{"formula": "AuInO3", "sg": "P63cm", "case": "O vacancy, in the growth that favours it most", "xc": "ML-r2SCAN with HSE06 band edges", "remark": "further charges may be stable", "formation energy with Fermi level in mid gap [eV]": 1.27}
{"formula": "Rb2Cu2HfTe4", "sg": "P42/mcm", "case": "interstitial Rh", "xc": "an ML model of the study of a defect (r2SCAN, against HSE06's band edges, with one trapped carrier's self-interaction removed)", "remark": "further charges may be stable", "defect's formation energy in mid-gap, under the growth that favours it [eV]": 1.71}
{"formula": "Mg4TeSe2S", "sg": "I-42m", "case": "Mg on Te's site, in the growth that favours it most", "xc": "ML-r2SCAN with HSE06 band edges", "remark": "further charges may be stable", "formation energy with Fermi level in mid gap [eV]": 2.13}
{"formula": "MgSiSb2", "sg": "I-42d", "case": "interstitial Sb, in the growth that favours it most", "xc": "ML-r2SCAN with HSE06 band edges", "remark": "further charges may be stable", "formation energy with Fermi level in mid gap [eV]": 2.27}
{"formula": "TaSr2N3", "sg": "C2/c, No. 15", "case": "H_{i} defect, in the growth regime where the defect forms most readily", "xc": "ML-r2SCAN with HSE06 band edges", "remark": "further charges may be stable", "formation energy with Fermi level in mid gap [eV]": 0.73}
{"formula": "ordered Ga0.25Al0.75Sb0.5As0.5", "sg": "C2, No. 5", "case": "C_{i} defect", "xc": "an ML model of the study of a defect (r2SCAN+rVV10, against HSE06's band edges)", "remark": "further charges may be stable", "defect's formation energy in mid-gap, under the growth that favours it [eV]": 3.73}
{"formula": "Al8In3BP12", "sg": "P1, No. 1", "case": "P_{i} defect, in the growth regime where the defect forms most readily", "xc": "ML-r2SCAN+rVV10 with HSE06 band edges", "remark": "further charges may be stable", "formation energy with Fermi level in mid gap [eV]": 2.94}
{"formula": "CuHg2Be2GaTe6", "sg": "P2221", "case": "interstitial Ag", "xc": "an ML model of the study of a defect (r2SCAN+rVV10, against HSE06's band edges)", "remark": "further charges may be stable", "defect's formation energy in mid-gap, under the growth that favours it [eV]": 1.35}
{"formula": "ordered Mg0.5Zn0.5O", "sg": "P3m1, No. 156", "case": "H_{O} defect, in the growth regime where the defect forms most readily", "xc": "ML-r2SCAN with HSE06 band edges", "remark": "further charges may be stable", "formation energy with Fermi level in mid gap [eV]": 0.69}
{"formula": "BaMg5As4", "sg": "P-3m1", "case": "interstitial Na, in the growth that favours it most", "xc": "ML-r2SCAN with HSE06 band edges", "remark": "further charges may be stable", "formation energy with Fermi level in mid gap [eV]": 0.39}
{"formula": "TiBe2OF6", "sg": "Cc, No. 9", "case": "V_{Be} defect, in the growth regime where the defect forms most readily", "xc": "ML-r2SCAN with HSE06 band edges", "remark": "further charges may be stable", "formation energy with Fermi level in mid gap [eV]": 3.27}
{"formula": "La2SrO4", "sg": "Fd-3m, No. 227", "case": "V_{O} defect, in the growth regime where the defect forms most readily", "xc": "ML-r2SCAN with HSE06 band edges", "remark": "further charges may be stable", "formation energy with Fermi level in mid gap [eV]": -1.00}